compound & symmetry & theory & transverse acoustic velocity [km s⁻¹] \\
\hline
orthorhombic Co2SiIr & #38 & ML-r2SCAN & 2.84 \\
tetragonal Au3Ni2Zn & #123 & ML-r2SCAN & 1.54 \\
tetragonal Li9Ga2Sb & #123 & ML-r2SCAN & 3.02 \\
Y21Ni22Bi21Ir & I4/mmm & ML-r2SCAN & 2.21 \\
tetragonal In2SiO6 & #134 & ML-r2SCAN & 3.26 \\
La2P2Pd3 & C2/m & ML-r2SCAN & 2.23 \\
Ba2LaCu2FeO7 & Ima2 & ML-r²SCAN+U & 2.96 \\
cubic Ho4Ir7Ga6 & #229 & ML-r2SCAN & 2.39 \\
Hf4Nb2Cr3N6 & F-43m & ML-r2SCAN & 3.76 \\
YSi2 & R-3m & ML-r2SCAN & 3.34 \\
Y2VO4(NbO4) & P21 & ML-r2SCAN & 3.30 \\
monoclinic Ba4Al4Sb4PtRh3 & #12 & ML-r²SCAN+rVV10 & 2.07 \\